Learned estimates of DFT results (not first-principles results).

We ran ML-r2SCAN on orthorhombic Y₉In₃BiAu₃O₂₄ (space group P2₁2₁2₁) and found that its ε(0) is 17.3. We ran ML-r2SCAN on Ba2Tm2MnAl2CuO10 (space group Pna21) and found that its ε(0) is 15.3. We ran ML-r2SCAN on monoclinic Ba₂Mg(BO₃)₂ (space group C2/m) and found that its ε(0) is 11.4. We ran ML-r2SCAN on monoclinic K₃CdAg₂Ge₄Se₁₁S₂ (space group P2₁/c) and found that its ε(0) is 9.8.